# Properties predicted by machine learning for real and hypothetical materials (not simulated directly)

an ML model of the study of adsorption in HSE06+D4 (starting from r2SCAN's structures) predicts that the (3 0 2) face of Sc₂Cu [Pnma] has a HSE06-D4 adsorption energy of CO of -3.44 eV.